Surrogate-model predictions

We ran ML-HSE06 on N on O's site next to S on O's site in bixbyite In2O3 (remark: shallow levels aren't counted) and found that its ε(+1/-1) measured down from the conduction band edge is 0.17 eV.
We ran surrogate HSE06 on a nearest-neighbor pair of a vacant C site and a P_C substitution in 4H-SiC (remark: shallow levels aren't counted) and found that its transition level above valence band (+1/0) is 2.06 eV.
When an interstitial Ni atom adjacent to an empty N lattice site in bulk hexagonal BN is calculated with ML-HSE06, the binding energy (positive if they attract) (v_N(-1) + Ni_i(0) → v_N–Ni_i(-1)) is 2.95 eV.
We ran ML-HSE06 on interstitial Cl next to interstitial Cu in wurtzite ZnO (remark: shallow levels aren't counted) and found that its distance of the +3/+2 level below the conduction band is 2.16 eV.
When a Cu_i interstitial paired with interstitial F in m-HfO2 is calculated with estimated HSE06, the equilibrium binding energy at the host's own trapped hole's level is -0.32 eV.
We ran surrogate HSE06 on Ge on the Cd sublattice with F substituting for Te as its nearest neighbour in zinc-blende CdTe (remark: shallow levels aren't counted) and found that its location of ε(+1/-1) above the valence band edge is 1.45 eV.
When the Ga_Si-Lu_Si pair in α-quartz SiO2 is calculated with ML-HSE06 (remark: shallow levels aren't counted), the transition level above valence band (-1/-2) is 3.62 eV.
When a complex of a Sr_Si substitution and a silicon interstitial in Si2N2O (Cmc21) is calculated with estimated HSE06 (remark: shallow levels aren't counted), the transition level above valence band (0/-1) is 4.43 eV.
When one I atom in place of a host O atom in the first coordination shell of the Y_Ge substitutional defect in quartz-type GeO2 is calculated with surrogate HSE06, the pair binding energy at total charge 0 is 1.58 eV.
When a complex of substitutional As on the C sublattice and a Se atom occupying a C site in C (Fd-3m) is calculated with estimated HSE06, the binding energy with pair and constituents neutral is 1.46 eV.
When a vanadium atom occupying a silicon lattice site neighboring an aluminum atom occupying a germanium lattice site in zinc-blende Si₀.₅Ge₀.₅ (F4̄3m) (chemically ordered alloy) is calculated with ML-HSE, the Eb (isolated defects minus complex) for (Al(Ge)-vanadium(Si))⁰ from Al(Ge)⁻¹ + vanadium(Si)⁺¹ is 0.54 eV.
We ran ML-predicted HSE06 on hafnium replacing a zinc atom next to tungsten in place of one gallium atom in InGaZnO4 (P2/m) (an ordered alloy) (remark: shallow levels aren't counted) and found that its E(+4/+3) − E_VBM is 1.93 eV.
When mobile interstitial Ru in charge state 0 in zinc-blende GaSb is calculated with estimated HSE06, the activation energy for migration is 0.84 eV.
We ran ML-predicted r2SCAN on F_As with a neighbouring V_As, q = +3 in GaAs (zinc-blende) and found that its rate-limiting migration barrier is 2.27 eV.
We ran ML-predicted HSE06 on antimony on the aluminum site beside lithium substituting for aluminum in α-Al2O3 and found that its binding energy (positive if they attract) (between neutral defects) is 8.65 eV.
When the Mg_Cu-Sn_Cu complex in cuprite Cu2O is calculated with ML-predicted HSE06 (remark: shallow levels aren't counted), the transition level above valence band (+1/0) is 1.17 eV.
When the Ba-on-B substitution paired with Fe at an interstitial site at nearest-neighbour distance in cubic BAs is calculated with ML-predicted HSE06, the binding energy of the pair in charge state 0 is 0.96 eV.
We ran ML-r2SCAN on O_i, q = +2 in GaN (wurtzite) and found that its rate-limiting migration barrier is 1.92 eV.
We ran ML-HSE06 on the first-neighbour pair formed by O occupying one Ge site and C on the Ge sublattice in Ge-I and found that its reaction energy gain for C_Ge(0) + O_Ge(-1) → C_Ge–O_Ge(-1) is 0.86 eV.
When migration of interstitial I in AlN (P63mc) (wurtzite, charge +3) is calculated with ML-predicted r2SCAN, the migration barrier is 1.99 eV.
When a C atom at an interstitial site beside Ge at a Zr site in monoclinic ZrO2 is calculated with ML-predicted HSE06 (remark: shallow levels aren't counted), the energy of the +4/+2 transition above the valence band top is 2.43 eV.
When the +2 state of Ta_int in ZnS (zinc-blende) is calculated with estimated HSE06, the activation energy for migration is 1.3 eV.
When S(i)(+2) in AlAs (F-43m) (zinc-blende) is calculated with surrogate r2SCAN, the activation energy for migration is 1.3 eV.
We ran ML-estimated HSE06 on a Si_F substitution next to a Zn atom occupying a Ca site in alpha-CaF2 (remark: shallow levels aren't counted) and found that its (-2/-4) level measured from the valence band maximum is 9.13 eV.